Surrogate-model predictions

crystal; space group; system; theory; result
ferroelectric orthorhombic HfO2; -; N-Ni pair (N_O–Ni_i); ML-predicted hybrid DFT (HSE06); E_b for (N_O-Ni_i)^-1 from N_O^-1 + Ni_i^0 (positive if bound) 0.44 eV
4H-SiC; P63mc, no. 186; Al-Nb pair (Al_Si–Nb_C); ML-predicted hybrid DFT (HSE06); E_b for (Al_Si-Nb_C)^+2 from Al_Si^0 + Nb_C^+2 (positive if bound) 1.34 eV
wurtzite GaN; -; W-vacancy pair (W_Ga–Vac_Ga); ML-predicted hybrid DFT (HSE06); E_b for (W_Ga-Vac_Ga)^-1 from W_Ga^+1 + Vac_Ga^-2 (positive if bound) 2.87 eV
InGaZnO4; P2/m, no. 10; Ge-Y pair (Ge_In–Y_Ga), an ordered alloy; estimated hybrid DFT (HSE06); E_b for neutral defects (positive if bound) 0.18 eV
diamond cubic Si; -; P-Cu pair (P_Si–Cu_i); ML-estimated hybrid DFT (HSE06); E_b for (P_Si-Cu_i)^0 from P_Si^+1 + Cu_i^0 + e⁻ (positive if bound) 0.45 eV
cubic In2O3; -; O-Cr pair (O_In–Cr_i); ML-hybrid DFT (HSE06); E_b for (O_In-Cr_i)^+3 from O_In^+1 + Cr_i^+2 (positive if bound) 1.44 eV
sapphire (Al2O3); -; C-Li pair (C_O–Li_i); surrogate hybrid DFT (HSE06); E_b for (C_O-Li_i)^+7 from C_O^+6 + Li_i^+1 (positive if bound) -1.95 eV
wurtzite ZnO; -; F-Si pair (F_O–Si_Zn); surrogate hybrid DFT (HSE06); E_b for (F_O-Si_Zn)^+3 from F_O^+1 + Si_Zn^+2 (positive if bound) -1.35 eV
beta-Ga2O3; C2/m, no. 12; Re-C pair (Re_Ga–C_i); ML-hybrid DFT (HSE06); E_b for (Re_Ga-C_i)^+5 from Re_Ga^+3 + C_i^+2 (positive if bound) -2.04 eV
diamond-cubic Ge; Fd-3m; Be on Ge's site next to interstitial F; ML-predicted hybrid DFT (HSE06); E_b for neutral defects (positive if bound) 1.49 eV
rutile TiO2; P42/mnm; C on O's site next to a vacancy of O; ML-predicted hybrid DFT (HSE06); E_b for (C_O-Vac_O)^+6 from C_O^+4 + Vac_O^+2 (positive if bound) 0.3 eV
2H-WSe2; -; K-Ni pair (K_i–Ni_i); estimated hybrid DFT (HSE06); E_b for (K_i-Ni_i)^+2 from K_i^+1 + Ni_i^+1 (positive if bound) -0.47 eV